These calculated values have been blurred a little, so none is exact

Formula; Case; Method; Result
4H-SiC; Ge on Si's site next to O on C's site; approximate HSE06; binding energy (positive if they attract) (Ge_Si(0) + O_C(+1) → Ge_Si–O_C(+1)) 0.52 eV
Ga2O3; 0 state of vacancy-mediated S_O (V_O partner), β-phase; approximate r2SCAN; energy barrier for diffusion (excluding formation) (along [0 1 0]) 2.88 eV